Task: estimate the ML-DFT-r2SCAN result for HoNi2Ge2 (#139).
Answer: enthalpy of formation -0.71 eV/atom